Machine-learning estimates, not calculations

Task: estimate the ML-estimated HSE06 result for Te on O's site next to a vacancy of O in monoclinic HfO2 (P21/c).
Answer: Eb (positive means attraction) for n-type limit, EF = Ec 1.24 eV

Q: What does estimated HSE06 give for the complex formed by H at an interstitial site and Mn at an interstitial site (H_i–Mn_i) in Si-I?
A: The Eb (positive means attraction) for H_i^-1 + Mn_i^+1 -> (H_i–Mn_i)^0 is 1.9 eV.

Q: What does surrogate HSE06 give for an aluminum divacancy (V_Al–V_Al) in theta-Al2O3?
A: The Eb (positive means attraction) for V_Al^0 + V_Al^+1 -> (V_Al–V_Al)^+1 is 0.85 eV.

Q: What does ML-estimated HSE06 give for the complex formed by C replacing Si and Fe replacing Si (C_Si–Fe_Si) in alpha-quartz SiO2?
A: The Eb (positive means attraction) for C_Si^0 + Fe_Si^0 -> (C_Si–Fe_Si)^0 is 0.69 eV.

Task: estimate the estimated HSE06 result for the complex formed by Be replacing Si and Zn replacing Si (Be_Si–Zn_Si) in 4H-SiC (#186).
Answer: Eb (positive means attraction) for Be_Si^0 + Zn_Si^0 -> (Be_Si–Zn_Si)^0 0.51 eV

Q: What does ML-HSE06 give for the complex formed by Hf replacing La and Y replacing La (Hf_La–Y_La) in rhombohedral LaAlO3 (#167)?
A: The Eb (positive means attraction) for p-type limit, EF = Ev is 0.02 eV.

Q: What does ML-estimated HSE06 give for the complex formed by Cl replacing P and vanadium at an interstitial site in cubic InP (#216)?
A: The Eb (positive means attraction) for Cl_P^+1 + vanadium_i^+1 -> (Cl_P–vanadium_i)^+2 is 0.29 eV.

Q: What does surrogate HSE06 give for Se on O's site next to Te on O's site in alpha-quartz GeO2 (P3121)?
A: The Eb (positive means attraction) for Se_O^+2 + Te_O^+2 -> (Se_O–Te_O)^+4 is -0.09 eV.